Provenance: each value below was estimated by a machine-learned model emulating the named method, and none was calculated or measured. Some random noise has been added.

System: monolayer MoSe2 containing an adsorbed Mo atom and the N adatom as nearest neighbours; functional: ML-predicted HSE06; binding energy (cost of moving the two defects far apart, all species neutral): 2.7 eV.
Here the pair stabilization energy (energy saved by combining two neutral defects into a neutral complex) for a complex of the vanadium-on-Ga substitution and the V_As defect at nearest-neighbour separation in zinc-blende GaAs is given by ML-predicted HSE06 as 1.06 eV.
Question: For a pair of adjacent defects in hexagonal La2O3 comprising a single As atom replacing La and P at a site normally held by O, what is the defect-pair binding energy (all species neutral, positive for attraction) in ML-predicted HSE06? Answer: 3.6 eV.
Here the complex binding energy (sum of the two neutral formation energies minus that of the neutral pair) for a pair of adjacent defects in hafnon, HfSiO4 comprising the O monovacancy and a single Ta atom replacing Si is given by ML-predicted HSE06 as 0.4 eV.
Density functional theory with ML-predicted HSE06 puts the pair stabilization energy (energy saved by combining two neutral defects into a neutral complex) for a defect pair in β-Ga2O3 with interstitial Ni next to Sb at a site normally held by O at 2.1 eV.
Property: pairwise binding energy; system: a pair of adjacent defects in monoclinic ZrO2 comprising one Mn atom in an interstitial position and one As atom in place of a host O atom (remark: all defects neutral); ML-predicted HSE06 value: 3.09 eV.
The entry for the nearest-neighbour pair of interstitial Nb and Y at a site normally held by Mo in MoS2 (P63/mmc) records the ML-predicted HSE06 association energy (energy released on pairing, with all species neutral) as 2.2 eV.
Entry for As substituting for Ca and a single Cu atom replacing Ca on neighbouring sites in CaF2 (Fm-3m) (remark: all defects neutral): ML-predicted HSE06 defect-pair binding energy = 5.7 eV.
If you need the pair binding energy (energy of the isolated neutral defects minus that of the neutral pair) for N occupying one P site as a nearest neighbour of the Ti_i defect in zinc-blende InP, ML-predicted HSE06 gives about 0.94 eV.
System: a single W atom replacing Zn and the Hf interstitial side by side in zinc-blende ZnSe; functional: ML-predicted HSE06; binding energy (energy released when two neutral defects form a neutral pair): about 2.45 eV.
If you need the defect binding energy (pair and separate parts all uncharged, positive means bound) for Au substituting for N as a nearest neighbour of the Bi_N substitutional defect in orthorhombic Si2N2O, ML-predicted HSE06 gives 0.9 eV.
The table lists the ML-predicted HSE06 defect-pair binding energy for Bi substituting for Al in the first coordination shell of the Si-on-N substitution in AlN (remark: all defects neutral) as about 5.4 eV.
As for Na substituting for N and one B atom in an interstitial position side by side in orthorhombic Si2N2O (remark: all defects neutral), the binding energy with ML-predicted HSE06 comes out at 6.16 eV.
At the ML-predicted HSE06 level, the defect-pair binding energy for an interstitial Cu atom and Se occupying one O site in adjacent positions in the In2O3 lattice (remark: all defects neutral) is 0.0 eV.
